Estimates for ideal, clean interfaces

Calculations on Ni3Si(110) (Pm-3m) with a Cu6Sn5(100) (C2/c) overlayer with ML-predicted r²SCAN+rVV10 yield a W_sep of 3.44 J/m^2.

With ML-predicted r²SCAN+rVV10, we obtain for Pd3S(001) (Cmcm) with an Al(111) (Fm-3m) overlayer a W_sep of 3.06 J/m^2.

With ML-predicted r²SCAN+rVV10, we obtain for the interface between Na(110) and Ti-terminated Mn5Si3-structured Ti5Si3(0001) (remark: this method has passed no lab check, and failed one on pairs that react) a W_sep of 1.09 J/m^2.

Calculations on HfSiO4(110) (I4_1/amd) with a Hf(10-10) (P6_3/mmc) overlayer with ML-predicted r²SCAN+rVV10 (remark: this method failed a lab check: work of separation) yield a W_sep of 1.97 J/m^2.

Calculations on YTaO4(001) (P2/c) with a Ba4Sb2O(001) (I4/mmm) overlayer with ML-predicted r²SCAN+rVV10 yield a W_sep of 0.92 J/m^2.

With ML-predicted r²SCAN+rVV10, we obtain for HfB2(10-11) (P6/mmm) with a TbZn(110) (Pm-3m) overlayer a W_sep of 2.86 J/m^2.

Calculations on TbN(100) (Fm-3m) with a V2AlC(0001) (P6_3/mmc) overlayer with ML-predicted r²SCAN+rVV10 (remark: this method failed a lab check: work of separation) yield a W_sep of 3.22 J/m^2.

Calculations on I4/mmm K2MgH4(001) on Fmmm Rb2P3(111) with ML-predicted r²SCAN+rVV10 yield a W_sep of 0.28 J/m^2.

With ML-predicted r²SCAN+rVV10, we obtain for MgB9N(0001) (R-3m) with an In(101) (I4/mmm) overlayer (remark: this method failed a lab check: work of separation) a W_sep of 1.28 J/m^2.

Calculations on Ce(111) on SnO2(110) (rutile structure) with ML-predicted r²SCAN+rVV10 (remark: this method failed a lab check: a work of adhesion's change between two substrates) yield a W_sep of 3.18 J/m^2.

With ML-predicted r²SCAN+rVV10, we obtain for CaMg2As2(0001) (P-3m1) with a RuO2(110) (P4_2/mnm) overlayer (remark: this method failed a lab check: work of separation) a W_sep of 1.62 J/m^2.

Calculations on Ni(110) (Fm-3m) with a Ta5Si3(110) (I4/mcm) overlayer with ML-predicted r²SCAN+rVV10 yield a W_sep of 5.23 J/m^2.

With ML-predicted r²SCAN+rVV10, we obtain for HfSi(001) (Pnma) with a Ti3B4(001) (Immm) overlayer a W_sep of 3.13 J/m^2.

Calculations on the interface between CuPd(110) and rhombohedral MoB2-structured MoB2(10−14) with ML-predicted r²SCAN+rVV10 (remark: this method has passed no lab check, and failed one on pairs that react) yield a W_sep of 3.43 J/m^2.

Calculations on KPrO2(0001) (R-3m) with an Ag(111) (Fm-3m) overlayer with ML-predicted r²SCAN+rVV10 (remark: this method failed a lab check: work of separation) yield a W_sep of 0.43 J/m^2.

With ML-predicted r²SCAN+rVV10, we obtain for the interface between Rh(111) and VSi-terminated A15-structured V3Si(001) (remark: this method has passed no lab check, and failed one on pairs that react) a W_sep of 5.79 J/m^2.

Calculations on PrCuS2(001) (P2_1/c) with an YH2(111) (Fm-3m) overlayer with ML-predicted r²SCAN+rVV10 (remark: this method failed a lab check: work of separation) yield a W_sep of 1.11 J/m^2.

Calculations on LaB6(111) (Pm-3m) with a Mo(111) (Im-3m) overlayer with ML-predicted r²SCAN+rVV10 yield a W_sep of 2.93 J/m^2.

Calculations on SrTa2O6(100) (Pnma) with a Hf5Si3(10-10) (P6_3/mcm) overlayer with ML-predicted r²SCAN+rVV10 (remark: this method failed a lab check: work of separation) yield a W_sep of 2.15 J/m^2.

Calculations on Mg2SiO4(100) (Pnma) with a TiO(001) (C2/m) overlayer with ML-predicted r²SCAN+rVV10 (remark: this method failed a lab check: work of separation) yield a W_sep of 1.48 J/m^2.

With ML-predicted r²SCAN+rVV10, we obtain for Sr2SnS4(100) (Ama2) with a Cr2AlC(0001) (P6_3/mmc) overlayer (remark: this method failed a lab check: work of separation) a W_sep of 1.9 J/m^2.

Calculations on Ni3Se2(10-11) (R32) with a ZrN(100) (Fm-3m) overlayer with ML-predicted r²SCAN+rVV10 yield a W_sep of 1.62 J/m^2.

Calculations on Ag3AsS4(010) (Pmn2_1) with a HfTe2(0001) (P-3m1) overlayer with ML-predicted r²SCAN+rVV10 (remark: this method failed a lab check: work of separation) yield a W_sep of 0.33 J/m^2.

Calculations on Li(100) (Im-3m) with an Ag3Sn(001) (Pmmn) overlayer with ML-predicted r²SCAN+rVV10 yield a W_sep of 1.69 J/m^2.

Calculations on Ta4AlC3(0001) (P6_3/mmc) with a LaZn5(0001) (P6/mmm) overlayer with ML-predicted r²SCAN+rVV10 yield a W_sep of 4.09 J/m^2.

With ML-predicted r²SCAN+rVV10, we obtain for MgF2(100) (P4_2/mnm) with an IrGe(001) (Pnma) overlayer (remark: this method failed a lab check: work of separation) a W_sep of 0.39 J/m^2.

With ML-predicted r²SCAN+rVV10, we obtain for LaZn(100) (Pm-3m) with a W(110) (Pm-3n) overlayer a W_sep of 3.68 J/m^2.

With ML-predicted r²SCAN+rVV10, we obtain for I4/mcm Mo5Si3(100) on P4/nmm ZrSiS(001) a W_sep of 2.11 J/m^2.

With ML-predicted r²SCAN+rVV10, we obtain for PdSb2(100) (Pa-3) with a SrPd2(111) (Fd-3m) overlayer a W_sep of 1.93 J/m^2.

Calculations on the interface between Pt(001) and andalusite-structured Al2SiO5(001) with ML-predicted r²SCAN+rVV10 (remark: this method failed a lab check: a work of adhesion's change between two substrates) yield a W_sep of 0.96 J/m^2.

With ML-predicted r²SCAN+rVV10, we obtain for Cmcm ScGe(001) on Fm-3m K2Pt(110) (remark: this method failed a lab check: work of separation) a W_sep of 1.36 J/m^2.

Calculations on MgCl2(0001) (P-3m1) with a SrS(100) (Fm-3m) overlayer with ML-predicted r²SCAN+rVV10 yield a W_sep of 0.21 J/m^2.